Estimated by a model fitted to DFT

Q: What does surrogate r2SCAN give for vacancy-mediated As diffusion in MgO (Fm-3m) (rock-salt, on O's site, paired with a vacancy of O, charge -1)?
A: The migration barrier is 4.88 eV.

Q: What does ML-predicted HSE06 give for the Al_In-Si_O complex in InGaZnO4 (P2/m) (an ordered alloy) (remark: shallow levels aren't counted)?
A: The energy of the +6/+4 transition above the valence band top is 1.08 eV.

Q: What does estimated HSE06 give for Zn at a site normally held by Ga adjacent to the Ni interstitial in wurtzite GaN?
A: The equilibrium binding energy at mid-gap is 0.95 eV.

Q: What does ML-estimated HSE06 give for C on O's site next to a vacancy of In in bixbyite In2O3?
A: The neutral-state association energy is 6.47 eV.

Task: estimate the surrogate HSE06 result for a complex of a titanium atom occupying a gallium site and a F_i interstitial in β-Ga2O3 (remark: shallow levels aren't counted).
Answer: +1/0 charge-state transition energy above the VBM 0.78 eV

Task: estimate the surrogate r2SCAN result for N on interstitial sites with charge +1 in α-quartz SiO2.
Answer: migration barrier 1.47 eV

Task: estimate the estimated r2SCAN result for Cu(Si) diffusing via V(Si) carrying total charge +1 in SiC (4H).
Answer: diffusion barrier 3.83 eV

Q: What does estimated HSE06 give for a Cr_i interstitial beside a Sb atom occupying a Si site in diamond cubic Si (Fd-3m) (remark: shallow levels aren't counted)?
A: The thermodynamic +2/+1 level above the valence band is 0.7 eV.

Task: estimate the ML-estimated HSE06 result for an extra Li atom between lattice sites with an extra Cu atom between lattice sites as its nearest neighbour in zinc-blende AlAs.
Answer: binding energy (positive if they attract) (Cu_i(-1) + Li_i(+1) → Cu_i–Li_i(0)) 0.78 eV

Q: What does ML-predicted HSE06 give for Na on Hf's site next to interstitial Fe in HfO2 (Pca21) (remark: shallow levels aren't counted)?
A: The thermodynamic -3/-5 level above the valence band is 5.87 eV.

Task: estimate the ML-predicted HSE06 result for In occupying one Ge site paired with substitutional C on the Ge site at nearest-neighbour distance in rutile GeO2 (P42/mnm).
Answer: binding energy (positive if they attract) (between neutral defects) 1.02 eV

Q: What does ML-predicted HSE06 give for a complex of a Na atom occupying a Sr site and a Ni_Ti substitution in tetragonal SrTiO3 (I4/mcm) (remark: shallow levels aren't counted)?
A: The -1/-2 charge-state transition energy above the VBM is 1 eV.

Q: What does ML-predicted HSE06 give for the Cd_Al substitutional defect adjacent to the Se_O substitutional defect in α-Al2O3?
A: The binding energy of the complex formed via Cd_Al(-1) + Se_O(+2) → Cd_Al–Se_O(+1) is 1.57 eV.

Task: estimate the ML-HSE06 result for germanium at a zirconium site next to rhenium replacing a zirconium atom in monoclinic ZrO2 (P21/c).
Answer: binding energy evaluated at the host's own trapped hole's level 0.1 eV

Q: What does surrogate r2SCAN give for migration of interstitial Cr in BN (F-43m) (zinc-blende, charge +2)?
A: The migration energy is 2.44 eV.

Task: estimate the estimated HSE06 result for the H_i defect as a nearest neighbour of a single Li interstitial in Hf0.5Zr0.5O2 in hafnia's polar orthorhombic form, with Hf and Zr in alternate (001) planes.
Answer: binding energy (Fermi level at the conduction band's bottom) 0.36 eV